Properties predicted by machine learning for materials that may not exist

Formula & Space group & System & Theory & Remark & Result \\
\hline
As$_{3}$Se$_{4}$ & R-3 & (10-11) surface plane & ML-RPBE & - & adsorption energy of OH by RPBE 0.6 eV \\
CsLaO$_{2}$ & R-3c & - & ML-r2SCAN & - & mean electron mass 0.6 m_e \\
Ni(111) on top of Ti-terminated TiB$_{2}$(0001) & - & - & ML-r2SCAN+rVV10 & this method failed a lab check & work of separation 5.6 J/m² \\
Ca (calcium metal) & Im-3m & dilute-limit Ag incorporation & ML-r2SCAN & - & heat of solution from its element 0.1 eV \\
CsBF4 & Cmcm & - & ML-r2SCAN & - & hole mass 18 m_e \\
C$_{2}$HN$_{3}$ & P6$_{3}$/mcm & at 300 K & ML-r2SCAN & - & isotopically pure lattice thermal conductivity 41 W/(m K) \\
Lu contact to AlAs(110) & - & - & ML-r2SCAN & - & interface energy -1.9 J/m² \\
TiO$_{2}$ (titanium(IV) oxide) & Pbcn & (010) surface plane, from the bulk band edges & ML-r2SCAN & - & ionization energy 7.6 eV \\
Tl$_{2}$Se$_{3}$ (dithallium triselenide) & Ia-3 & (111) surface plane & ML-r2SCAN+rVV10 & - & ionization energy 4.7 eV \\
ScAl$_{7}$O$_{12}$ & Pc & - & ML-PBE0 & without LO-TO splitting & top optical phonon 837 cm-1 \\
Fm-3m InTe(100) on Pnma TiSi(210) & - & - & ML-r2SCAN+rVV10 & this method failed a lab check & work of separation 1.1 J/m² \\
CuMgInTe$_{3}$ & P-4 & point defect Y$_\text{Mg}$ & ML-r2SCAN+rVV10 with HSE06 band edges & further charges may be stable & transition level above valence band (+1/0) 1.4 eV \\
a-SiO$_2$-SrO-MgO (molar ratio 52:29:19) & - & - & ML-r2SCAN & a learned potential made the glass & formation energy -3.1 eV/atom \\
crystalline Hf$_{3}$Nb gate electrode on a-SiO$_{2}$ & - & - & ML-r2SCAN & a learned potential made the glass & unrelaxed work of separation 3.4 J/m² \\
rhombohedral B$_{6}$O(10-11)/cubic GaAs(100) & - & - & ML-r2SCAN+rVV10 with HSE06 band edges & - & valence offset (film less substrate) -0.9 eV \\
Fe2CoAlC & P4/mmm & (001) surface & ML-RPBE & - & adsorption energy of Cl by RPBE -1.2 eV \\
amorphous Zn64In36 oxide & - & - & ML-r2SCAN & a learned potential made the glass & static dielectric constant 14 \\
melt-quenched amorphous (Ta$_{2}$O$_{5}$)$_{0.405}$(SiO$_{2}$)$_{0.413}$(Nb$_{2}$O$_{5}$)$_{0.183}$ & - & - & ML-r2SCAN+rVV10 & a learned potential made the glass & formation energy -3.0 eV/atom \\
AlV$_{5}$In$_{2}$FePt & P2$_{1}$/m & - & ML-r2SCAN & - & estimated band gap 0.0 eV \\
La$_{4}$Ge$_{2}$O$_{7}$Se$_{3}$ & I4$_{1}$/amd & vanadium substituting for lanthanum & ML-r2SCAN with HSE06 band edges & further charges may be stable & transition level above valence band (0/-1) 1.1 eV \\
CdIn$_{4}$P$_{4}$S & R3m & - & ML-r2SCAN and r2SCAN+rVV10 & - & static permittivity 12 \\
Sr$_{2}$HfO$_{4}$ & Pbam & (101) surface plane & ML-r2SCAN & - & surface energy 1.0 J/m2 \\
Ta$_{4}$Tc$_{3}$Ag$_{2}$C$_{3}$ & P-6m2 & - & ML-r2SCAN & - & energy of formation -0.3 eV/atom \\
PtAl & Cmmm & (201) surface plane & ML-RPBE & - & adsorption energy of CH3 by RPBE 0.7 eV \\
W$_{2}$BeMgN$_{4}$ & R3m & migration of the N vacancy, path: the easiest & ML-r2SCAN on a learned potential's paths & - & migration barrier 2.5 eV \\
InSe monolayer/Pb(100) & - & - & ML-r2SCAN+rVV10 with HSE06 band edges & this method failed a lab check & electron barrier 0.1 eV \\
orthorhombic Sr$_{2}$Si(100) on an orthorhombic GeS(001) substrate & - & - & ML-r2SCAN+rVV10 & this method failed a lab check & work of separation 1.3 J/m² \\
CuIn$_{32}$As$_{7}$P$_{24}$ & Cmm2 & (010) surface plane & ML-r2SCAN+rVV10 & - & surface energy 0.8 J/m2 \\
amorphous Hf79Sc21 oxynitride with 50% N & - & - & ML-r2SCAN+rVV10 & a learned potential made the glass & Young's modulus 161 GPa \\
ScB$_{12}$ contact to diamond(110) & - & - & ML-r2SCAN & - & interface energy 3.4 J/m² \\
PtTe$_{2}$ monolayer/Pb(111) & - & - & ML-r2SCAN+rVV10 with HSE06 band edges & this method failed a lab check & electron barrier 0.6 eV \\
BeCoSbS$_{2}$ & Cmc2$_{1}$ & point defect Cl$_\text{S}$, in the growth that favours it most & ML-r2SCAN with HSE06 band edges & further charges may be stable & formation energy with Fermi level in mid gap 1.3 eV \\